monoclinic LaGaAlP3 (space group #9) by ML-DFT-r2SCAN => electronic contribution to the dielectric constant 10.4
triclinic KPrS2 (space group #1) by ML-r2SCAN and r2SCAN+rVV10 => electronic contribution to the dielectric constant 4.73
monoclinic CsSc3Bi2Te8 (space group #12) by ML-DFT-r2SCAN => electronic contribution to the dielectric constant from r2SCAN 10.5
monoclinic Ra3NiPdO6 (space group #15) by ML-r2SCAN+U and PBEsol+U => electronic contribution to the dielectric constant 5.84
orthorhombic Ce3N4 (space group #62) by ML-DFT-HSE06 => electronic contribution to the dielectric constant 9.9
monoclinic ordered Sn0.75Si0.25Cr2S8 (space group #5) by ML-DFT-r2SCAN => electronic contribution to the dielectric constant from r2SCAN 7.71
KHf2N3 (space group Cmcm) by ML-DFT-HSE06 => electronic contribution to the dielectric constant 5.78
orthorhombic BrOF3 (space group #19) by ML-DFT-HSE06 => electronic contribution to the dielectric constant 2.63